Estimates, from a fitted model

For each compound: ML-estimated dielectric constant; ML-estimated elastic modulus [GPa]; ML-estimated polycrystalline bulk modulus [GPa]
ZnSe0.98O0.02: 9.1, 75, 64
BaGe2(DyO4)2: 12.0, 118, 100
TiCaGe2O7: 17.0, 132, 110
PtSiO4: 7.1, 184, 130
Ti0.84Sn0.16PbO3: 162, 109, 79
SnZnLa2O6: 22.1, 162, 150
Ba2O7Sn2Zn: 14.3, 137, 120
CdNb2Sr3O9: 43.8, 153, 140